Compound  Theory  Remark  Formation energy [eV/atom]
amorphous C97W3 at 2.781 g/cm³  ML-r2SCAN+rVV10  a learned potential made the glass  0.57
Ga–Ge–Te glass (15 at.% Ga, 10 at.% Ge and 75 at.% Te)  ML-r2SCAN+rVV10  a learned potential made the glass  -0.06